Surrogate-model predictions

surrogate r2SCAN+rVV10 run on P63/mmc Ta4AlC3(0001) on P63/mmc WS2(0001) (remark: this method failed a lab check: work of separation) finished: work of separation = 1.9 J/m²
surrogate r2SCAN+rVV10 run on NbAu₂ (10-10) deposited on TiB₂ (0001) finished: work of separation = 6.1 J/m²
surrogate r2SCAN+rVV10 run on Nb₂Se (100) deposited on fcc Co (111) finished: work of separation = 2.9 J/m²
surrogate r2SCAN+rVV10 run on CeO₂ (110) deposited on GdGaO₃ (100) finished: work of separation = 1.9 J/m²
surrogate r2SCAN+rVV10 run on Nb (110) deposited on MgSe (100) (remark: this method failed a lab check: work of separation) finished: work of separation = 1.7 J/m²
surrogate r2SCAN+rVV10 run on NiSi (001) deposited on Ba₂ZnSb₂ (010) (remark: this method failed a lab check: work of separation) finished: work of separation = 1.3 J/m²
surrogate r2SCAN+rVV10 run on CuAu (101) in contact with TiAl-terminated Ti₃AlC (001) (remark: this method has passed no lab check, and failed one on pairs that react) finished: work of separation = 3 J/m²
surrogate r2SCAN+rVV10 run on Ta (110) in contact with TaC (110) (remark: this method has passed no lab check, and failed one on pairs that react) finished: work of separation = 5.3 J/m²